Estimated by a model fitted to DFT

Q: What does surrogate r2SCAN+rVV10 give for GeAsSe(001) with a HfH$_2$(112) overlayer (remark: this method failed a lab check: work of separation)?
A: The work of separation is 1.11 J/m².

Q: What does surrogate r2SCAN+rVV10 give for LaScO$_3$(001) with a NiMnSb(110) overlayer (remark: this method failed a lab check: work of separation)?
A: The work of separation is 1.94 J/m².

Task: estimate the surrogate r2SCAN+rVV10 result for Fm-3m ScAs(100) on Pnma AlO2H(100) (remark: this method failed a lab check: work of separation).
Answer: work of separation 0.36 J/m²

Q: What does surrogate r2SCAN+rVV10 give for Cs$_2$TeBr$_6$(111) with a Nb$_4$O$_5$(201) overlayer (remark: this method failed a lab check: work of separation)?
A: The work of separation is 0.87 J/m².

Q: What does surrogate r2SCAN+rVV10 give for Fe(100) with a Co$_2$MnGa(110) overlayer?
A: The work of separation is 4.64 J/m².

Q: What does surrogate r2SCAN+rVV10 give for Fm-3m Mg2Ge(110) on F-43m GaAs(110)?
A: The work of separation is 0.99 J/m².

Q: What does surrogate r2SCAN+rVV10 give for MoP(10$\bar{1}$0) with a VH$_2$(110) overlayer?
A: The work of separation is 2.7 J/m².

Task: estimate the surrogate r2SCAN+rVV10 result for Os(0001)/Ta-terminated aluminium diboride-structured TaB$_2$(0001) (remark: this method has passed no lab check, and failed one on pairs that react).
Answer: work of separation 6.15 J/m²

Q: What does surrogate r2SCAN+rVV10 give for Im-3m Nb(110) on P4/mmm Ca3BN3(110) (remark: this method failed a lab check: work of separation)?
A: The work of separation is 2.03 J/m².

Task: estimate the surrogate r2SCAN+rVV10 result for Re(10$\bar{1}$0) with an Yb(110) overlayer.
Answer: work of separation 2.74 J/m²

Task: estimate the surrogate r2SCAN+rVV10 result for Fd-3m YIr2(110) on F-43m GaP(110) (remark: this method failed a lab check: work of separation).
Answer: work of separation 3.03 J/m²

Task: estimate the surrogate r2SCAN+rVV10 result for LaRh$_2$(111) with a Lu(10$\bar{1}$1) overlayer.
Answer: work of separation 3.1 J/m²

Q: What does surrogate r2SCAN+rVV10 give for TlAgTe(101) with a B$_{13}$C$_2$(0001) overlayer (remark: this method failed a lab check: work of separation)?
A: The work of separation is 1.32 J/m².

Q: What does surrogate r2SCAN+rVV10 give for P63/mmc Be(0001) on Pm-3n V3Sb(100)?
A: The work of separation is 2.97 J/m².

Task: estimate the surrogate r2SCAN+rVV10 result for SmRh(100) with a Li(100) overlayer.
Answer: work of separation 2.63 J/m²

Task: estimate the surrogate r2SCAN+rVV10 result for Rh(111) on VB(111) (CrB structure) (remark: this method has passed no lab check, and failed one on pairs that react).
Answer: work of separation 5.15 J/m²

Task: estimate the surrogate r2SCAN+rVV10 result for P4/nmm HfSiS(001) on F-43m BeSe(100) (remark: this method failed a lab check: work of separation).
Answer: work of separation 0.96 J/m²

Task: estimate the surrogate r2SCAN+rVV10 result for Hf$_3$Al$_3$C$_5$(0001) with an InBi(102) overlayer.
Answer: work of separation 1.54 J/m²

Task: estimate the surrogate r2SCAN+rVV10 result for YCuS$_2$(100) with an Ag$_2$F(01$\bar{1}$1) overlayer (remark: this method failed a lab check: work of separation).
Answer: work of separation 1.76 J/m²

Q: What does surrogate r2SCAN+rVV10 give for Y$_4$C$_5$(110) with a SiTe$_2$(0001) overlayer?
A: The work of separation is 1.57 J/m².

Q: What does surrogate r2SCAN+rVV10 give for rhombohedral Al$_2$O$_3$(0001) with a LaSeF(10$\bar{1}$0) overlayer?
A: The work of separation is 1.06 J/m².

Task: estimate the surrogate r2SCAN+rVV10 result for Ba$_2$MgWO$_6$(100) with an ErAs(100) overlayer (remark: this method failed a lab check: work of separation).
Answer: work of separation 1.81 J/m²

Task: estimate the surrogate r2SCAN+rVV10 result for ScNi$_2$(110) with a TaB$_2$(10$\bar{1}$1) overlayer.
Answer: work of separation 3.76 J/m²

Task: estimate the surrogate r2SCAN+rVV10 result for P-3m1 Co2AlSi2(0001) on Cmcm YSi(010).
Answer: work of separation 2.25 J/m²

Task: estimate the surrogate r2SCAN+rVV10 result for Al$_3$Sc(111)/molybdenum disilicide-structured MoSi$_2$(101) (remark: this method has passed no lab check, and failed one on pairs that react).
Answer: work of separation 2.76 J/m²

Q: What does surrogate r2SCAN+rVV10 give for Na(100) with a Ni$_3$Sn$_4$(001) overlayer?
A: The work of separation is 1.02 J/m².

Q: What does surrogate r2SCAN+rVV10 give for BaMg$_2$Sb$_2$(0001) with a Ni(111) overlayer (remark: this method failed a lab check: work of separation)?
A: The work of separation is 1.95 J/m².

Task: estimate the surrogate r2SCAN+rVV10 result for P-31c Ti3O(0001) on P63/mmc InSe(0001) (remark: this method failed a lab check: work of separation).
Answer: work of separation 2.52 J/m²

Task: estimate the surrogate r2SCAN+rVV10 result for Nb$_3$Pt(111) with a Pt$_6$Si$_5$(001) overlayer.
Answer: work of separation 4.46 J/m²

Q: What does surrogate r2SCAN+rVV10 give for Au(111) with a ThNi$_2$(10$\bar{1}$1) overlayer?
A: The work of separation is 2.88 J/m².

Q: What does surrogate r2SCAN+rVV10 give for MoO$_3$(100) with a TiSi$_2$(021) (Cmcm) overlayer (remark: this method failed a lab check: work of separation)?
A: The work of separation is 1.72 J/m².

Task: estimate the surrogate r2SCAN+rVV10 result for P63/mmc SrAgP(10-10) on F-43m GaP(110).
Answer: work of separation 0.68 J/m²